Predictions of a model fitted to DFT for known or invented materials.

When KNaNb2O3F6 [Pna2_1] (temperature: 300 K) is calculated with ML-r2SCAN meta-GGA, the kL (no isotope scattering) is 0.9 W/(m·K).
When the a-SiO2/a-HfO2 heterostructure with a ternary oxide interlayer of 75 cation% Ac and 25 cation% P is calculated with ML-r2SCAN meta-GGA (remark: a learned potential made the glass; this method failed a lab check; the HfO2 is largely crystalline), the ΔVT is -0.56 V.
We ran ML-r²SCAN with HSE06's shift on melt-quenched amorphous Al0.44Zr0.33Ge0.23OxNy (N/(N+O) = 0.26) (remark: a learned potential made the glass; this method failed a lab check) and found that its estimated Eg (Tauc) is 4.0 eV.
We ran ML-r²SCAN+U on NiMn3W2O9 [P3c1] and found that its shear modulus μ is 64 GPa.
When Sr2Mg4Zn3Al [P3] is calculated with ML-r2SCAN meta-GGA, the estimated bandgap is 0.0 eV.
When VCo4Zn3 [I4/mmm] is calculated with ML-r²SCAN+rVV10, the bulk modulus B is 163 GPa.
We ran ML-r2SCAN meta-GGA on crystalline Ir3Ta in contact with alumina, with 4.5 interfacial O atoms per nm² (remark: a learned potential made the glass; this method failed a lab check) and found that its effective work function is 5.3 eV.
We ran ML-r2SCAN meta-GGA on Al5Co3SnPd13(10-12) [P-3m1] and found that its vacuum work function is 4.7 eV.
We ran ML-r²SCAN, quasi-harmonic to first order on Ba6Sr6Hf23Mg23Bi2 [I-4] and found that its r2SCAN-calculated average linear thermal expansivity at T = 300 K is 13 ×10⁻⁶ K⁻¹.
We ran an ML model of a dielectric-dependent hybrid + SOC on the BaxSr1−xTiO3 (x = 0.5)–YScxIn1−xO3 (x = 0.5) heterointerface, coherently strained to (001)-oriented NaTa0.75Nb0.25O3 (remark: this method failed a lab check) and found that its conduction band offset Ec(YSc0.5In0.5O3) − Ec(Ba0.5Sr0.5TiO3) is 3.0 eV.
We ran ML-r2SCAN meta-GGA on Y4Ga6O15 [Cm] (remark: without LO-TO splitting) and found that its highest Γ-point phonon frequency is 777 cm^-1.
When Nd2LiVO6 [P2_1/c] is calculated with ML-r²SCAN+U (remark: without LO-TO splitting), the highest Γ-point phonon frequency is 731 cm^-1.
When Cr2MnCo5 [R3] is calculated with ML-HSE06 hybrid DFT, the estimated bandgap is 0.0 eV.
When the a-SiO2/a-HfO2 heterostructure with a ternary oxide interlayer of 75 cation% Zr and 25 cation% Sc is calculated with ML-r2SCAN meta-GGA (remark: a learned potential made the glass; this method failed a lab check; the HfO2 is largely crystalline), the ΔVT is -0.09 V.
When the (100) surface of Eu2Sc4Ag6Bi3Te7 [P-1] is calculated with ML-RPBE, the RPBE adsorption energy of O is -0.7 eV.
We ran ML-HSE06 + SOC on the GaAs1−xPx (x = 0.75)–ZnxMg1−xSe (x = 0.9375) heterointerface, coherently strained to (001)-oriented GaAs0.9375P0.0625 (remark: this method failed a lab check) and found that its valence band offset Ev(GaAs0.25P0.75) − Ev(Zn0.9375Mg0.0625Se) is 0.7 eV.
When the GaP1−xSbx (x = 0.0625)–InxGa1−xP (x = 0.3125) heterointerface, coherently strained to (110)-oriented GaP is calculated with ML-HSE06 + SOC (remark: this method failed a lab check), the valence band offset Ev(GaP0.9375Sb0.0625) − Ev(In0.3125Ga0.6875P) is 0.0 eV.
We ran ML-RPBE on the (001) surface of Ca2Ti7NiTe7Ru14 [C2] and found that its RPBE adsorption energy of H is -0.6 eV.
When Ta5AlC2(103) [Immm] is calculated with ML-r2SCAN meta-GGA, the vacuum work function is 4.3 eV.
We ran ML-r²SCAN+rVV10 on a film of monoclinic niobium pentoxide (100) on hexagonal tungsten diboride (0001) (remark: this method failed a lab check) and found that its work of separation W_sep is 3.2 J/m².
When Dy on Sn's site in BeSnP2 [I-42d] is calculated with ML-r²SCAN with HSE06 band edges (remark: further charges may be stable; 4f levels left out), the acceptor ionization energy (0/-) is 0.1 eV.
When Na8Cd3HgGe4O16 [I-42m] is calculated with ML-r2SCAN meta-GGA, the high-frequency dielectric constant ε∞ is 3.1.
When InGa3(BO3)4 [C2/c] is calculated with ML-r2SCAN meta-GGA, the average electron effective mass is 0.5 m0.
We ran ML-r2SCAN meta-GGA on a dilute Mn solute in Pt [Pm-3n] and found that its solution energy referenced to the solute's elemental chemical potential is -2.2 eV.
We ran ML-r2SCAN meta-GGA on BaSbF7 [P2_1/c] and found that its mh* is 16 m0.
We ran ML-r2SCAN meta-GGA on PtSn deposited on indium phosphide (110) and found that its interfacial energy per unit area (γ_int) is 0.7 J/m².
When PdSiTe [Pmn2_1] is calculated with ML-r²SCAN+rVV10, the shear modulus μ is 40 GPa.
We ran ML-r²SCAN with HSE06 band edges on Rb in an interstitial position in sodium metaphosphate [P-1] (under the most favorable growth conditions for the defect) (remark: further charges may be stable) and found that its E_form (EF at midgap) is 1.8 eV.
We ran ML-r²SCAN+rVV10 on a film of cubic boron arsenide (111)A on A15 Nb3Te(111) (remark: this method failed a lab check) and found that its work of separation W_sep is 3.8 J/m².
When melt-quenched amorphous Si0.47Ba0.33La0.2OxNy (N/(N+O) = 0.13) is calculated with ML-r2SCAN meta-GGA (remark: a learned potential made the glass), the DC dielectric constant is 13.
When Zn on Li's site in Li8N2Te [I41md] (in the growth that favours it most) is calculated with ML-r²SCAN with HSE06 band edges (remark: further charges may be stable), the E_form (EF at midgap) is 1.0 eV.
We ran ML-r2SCAN meta-GGA on the (1-10) surface of VY2CuO6 [P-1] and found that its ionisation energy is 5.1 eV.